Values estimated by a neural network (not simulated directly)

trigonal Ca3Ga3SbGe2O14(10-10) [P321]
functional: ML-r²SCAN
ionisation energy: 6.89 eV